Estimates for ideal, clean interfaces

Pm-3m TmIn3(111) on P-3m1 CaZn2As2(0001) | ML-estimated r²SCAN+rVV10 (remark: this method failed a lab check: work of separation) | work per unit area to separate the interface into two free surfaces 1.1 J m⁻²
orthorhombic Ta3S2(010)/orthorhombic CaNb2O4(010) junction | ML-estimated r²SCAN+rVV10 (remark: this method failed a lab check: work of separation) | work per unit area to separate the interface into two free surfaces 1 J m⁻²
fcc platinum(111)/orthorhombic platinum tetrafluoride (010) junction | ML-estimated r²SCAN+rVV10 (remark: this method failed a lab check: work of separation) | work per unit area to separate the interface into two free surfaces 1.2 J m⁻²
cubic silver hexafluoroantimonate (100)/orthorhombic lead bromide (100) junction | ML-estimated r²SCAN+rVV10 | work per unit area to separate the interface into two free surfaces 0.3 J m⁻²
fcc thorium(100)/cubic TmAu(110) junction | ML-estimated r²SCAN+rVV10 | work per unit area to separate the interface into two free surfaces 2.2 J m⁻²
interface between tin(100) and orthorhombic perovskite-type lanthanum gallate (100) | ML-estimated r²SCAN+rVV10 (remark: this method failed a lab check: a work of adhesion's change between two substrates) | reversible work per unit area to separate the interface into two free surfaces 0.8 J m⁻²
cubic trimolybdenum silicide (110)/bcc vanadium(110) junction | ML-estimated r²SCAN+rVV10 | work per unit area to separate the interface into two free surfaces 5.3 J m⁻²
monoclinic vanadium pentoxide (001)/orthorhombic Si2CN4(100) junction | ML-estimated r²SCAN+rVV10 | work per unit area to separate the interface into two free surfaces 0.5 J m⁻²
hexagonal vanadium diboride (10-11)/L10 NbIr(101) junction | ML-estimated r²SCAN+rVV10 | work per unit area to separate the interface into two free surfaces 4.2 J m⁻²
body-centered tetragonal indium(101)/orthorhombic magnesium orthosilicate (100) junction | ML-estimated r²SCAN+rVV10 (remark: this method failed a lab check: work of separation) | work per unit area to separate the interface into two free surfaces 0.6 J m⁻²
interface between lanthanum(111) and fluorite-type thorium dioxide (110) | ML-estimated r²SCAN+rVV10 (remark: this method failed a lab check: a work of adhesion's change between two substrates) | reversible work per unit area to separate the interface into two free surfaces 1.5 J m⁻²
rhombohedral alumina(01-12)/cubic potassium hexachlorostannate (100) junction | ML-estimated r²SCAN+rVV10 | work per unit area to separate the interface into two free surfaces 0.4 J m⁻²
rhombohedral diyttrium carbide (0001)/tetragonal cadmium germanium arsenide (100) junction | ML-estimated r²SCAN+rVV10 (remark: this method failed a lab check: work of separation) | work per unit area to separate the interface into two free surfaces 2.4 J m⁻²
cubic iridium(111)/cubic zinc selenide (110) junction | ML-estimated r²SCAN+rVV10 (remark: this method failed a lab check: work of separation) | work per unit area to separate the interface into two free surfaces 1.6 J m⁻²
cubic lanthanum monosulfide (100)/orthorhombic disilicon dinitride oxide (010) junction | ML-estimated r²SCAN+rVV10 (remark: this method failed a lab check: work of separation) | work per unit area to separate the interface into two free surfaces 1.9 J m⁻²
Cd(0001) on TiAl-ended Ti3AlC(001) (antiperovskite structure) | ML-estimated r²SCAN+rVV10 (remark: this method has passed no lab check, and failed one on pairs that react) | reversible work per unit area to separate the interface into two free surfaces 1.8 J m⁻²
CsCl-type TbZn(110)/cubic lanthanum monotelluride (100) junction | ML-estimated r²SCAN+rVV10 | work per unit area to separate the interface into two free surfaces 1.3 J m⁻²
interface between yttrium(0001) and N-terminated tantalum nitride (10−12) (tungsten carbide type) | ML-estimated r²SCAN+rVV10 (remark: this method has passed no lab check, and failed one on pairs that react) | reversible work per unit area to separate the interface into two free surfaces 3.9 J m⁻²
cubic V3Sn(100)/CaFe2O4-type strontium yttrium oxide (001) junction | ML-estimated r²SCAN+rVV10 (remark: this method failed a lab check: work of separation) | work per unit area to separate the interface into two free surfaces 1.8 J m⁻²
I4/m Nb4N5(100) on I41md TaP(001) | ML-estimated r²SCAN+rVV10 | work per unit area to separate the interface into two free surfaces 3.6 J m⁻²
C2/c Cu6Sn5(110) on P63/mmc Co(0001) | ML-estimated r²SCAN+rVV10 | work per unit area to separate the interface into two free surfaces 2.6 J m⁻²
tetragonal titanium aluminide (110)/tetragonal calcium peroxide (001) junction | ML-estimated r²SCAN+rVV10 (remark: this method failed a lab check: work of separation) | work per unit area to separate the interface into two free surfaces 8 J m⁻²
rhombohedral praseodymium aluminate (11-20)/tetragonal copper gallium sulfide (110) junction | ML-estimated r²SCAN+rVV10 | work per unit area to separate the interface into two free surfaces 1.3 J m⁻²
P-62m TaN(11-20) on Pm-3m TbMg(110) | ML-estimated r²SCAN+rVV10 | work per unit area to separate the interface into two free surfaces 3.1 J m⁻²